Estimates from a network trained on simulations for materials that may not exist:

formula, method, remark, EWF [eV]
"Ir3V–HfO2 interface, with 4.5 interfacial O atoms per nm²", ML-r2SCAN, a learned potential made the glass; this method failed a lab check, 5.07
largely disordered Tl3Pb–HfO2 interface, ML-r2SCAN, a learned potential made the glass; this method failed a lab check, 3.94
Ni3In–SiO2 interface, ML-r2SCAN, a learned potential made the glass; this method failed a lab check, 4.18
"crystalline Nb3Cu–Al2O3 interface, with 7 interfacial O atoms per nm²", ML-r2SCAN, a learned potential made the glass; this method failed a lab check, 4.28
crystalline Hf3YC4–HfO2 interface, ML-r2SCAN, a learned potential made the glass; this method failed a lab check, 3.59
PdSc on amorphous HfO2, ML-r2SCAN, a learned potential made the glass; this method failed a lab check, 3.47
ScNb–Al2O3 interface, ML-r2SCAN, a learned potential made the glass; this method failed a lab check, 3.47
largely disordered Hf3Rh on amorphous HfSiO4, ML-r2SCAN, a learned potential made the glass; this method failed a lab check, 3.89
"Zr3Fe–ZrO2 interface, with 2 interfacial O atoms per nm²", ML-r2SCAN, a learned potential made the glass; this method failed a lab check, 3.62
Pd3Ta on amorphous HfO2, ML-r2SCAN, a learned potential made the glass; this method failed a lab check, 4.31
crystalline Nb3Ca on amorphous HfSiO4, ML-r2SCAN, a learned potential made the glass; this method failed a lab check, 3.71
"crystalline Hf3MoC4–Al2O3 interface, with 2 interfacial O atoms per nm²", ML-r2SCAN, a learned potential made the glass; this method failed a lab check, 4.23
Y3Nb–ZrO2 interface, ML-r2SCAN, a learned potential made the glass; this method failed a lab check, 3.57
"crystalline Tc3V–ZrO2 interface, with 7 interfacial O atoms per nm²", ML-r2SCAN, a learned potential made the glass; this method failed a lab check, 4.63
crystalline PdRu–Al2O3 interface, ML-r2SCAN, a learned potential made the glass; this method failed a lab check, 5.04
"crystalline Nb3YC4–Al2O3 interface, with 4.5 interfacial O atoms per nm²", ML-r2SCAN, a learned potential made the glass; this method failed a lab check, 3.82